Estimates for ideal, clean interfaces

the interface between nickel (111) and barium tungstate (101) was studied in ML-r²SCAN+rVV10 (remark: this method failed a lab check: a work of adhesion's change between two substrates), where its ideal work of separation (W_sep) equals 0.69 J/m^2.
Within ML-r²SCAN+rVV10, the tetragonal TiAlN₂ (110) [rock salt (100)]/CsCl-type SmRh (111) interface is found to have a separation work of 2.26 J/m^2.
Within ML-r²SCAN+rVV10, the cubic YbHg (110)/orthorhombic Ag₂BaSnS₄ (100) interface (remark: this method failed a lab check: work of separation) is found to have a separation work of 1.4 J/m^2.
Within ML-r²SCAN+rVV10, the interface between iron (110) and tungsten monoboride (112) (remark: this method has passed no lab check, and failed one on pairs that react) is found to have an ideal work of separation (W_sep) of 4.59 J/m^2.
Within ML-r²SCAN+rVV10, Fm-3m Ca(111) on R-3m LiCoO2(10-14) (remark: this method failed a lab check: work of separation) is found to have a separation work of 2.03 J/m^2.
Within ML-r²SCAN+rVV10, the interface between CuPd (110) and titanium nitride (110) (remark: this method has passed no lab check, and failed one on pairs that react) is found to have an ideal work of separation (W_sep) of 3.28 J/m^2.
the hexagonal Ta₄AlC₃ (0001)/tetragonal Zr₃Ge (100) interface was studied in ML-r²SCAN+rVV10, where its separation work equals 3.75 J/m^2.
Within ML-r²SCAN+rVV10, the monoclinic copper germanium sulfide (010)/tetragonal copper zinc germanium sulfide (110) interface is found to have a separation work of 0.83 J/m^2.
Within ML-r²SCAN+rVV10, the interface between cobalt aluminide (110) and N-terminated Ti₃AlN (001) (remark: this method has passed no lab check, and failed one on pairs that react) is found to have an ideal work of separation (W_sep) of 3.16 J/m^2.
Within ML-r²SCAN+rVV10, the fcc copper (110)/rhombohedral CuRhO₂ (101̄4) interface (remark: this method failed a lab check: work of separation) is found to have a separation work of 2.4 J/m^2.
Within ML-r²SCAN+rVV10, the monoclinic ditellurium pentoxide (100)/rhombohedral zirconium dichloride (0001) interface is found to have a separation work of 0.36 J/m^2.
the hexagonal hafnium (101̄1)/tetragonal Ta₃B₂ (100) interface was studied in ML-r²SCAN+rVV10, where its separation work equals 4.55 J/m^2.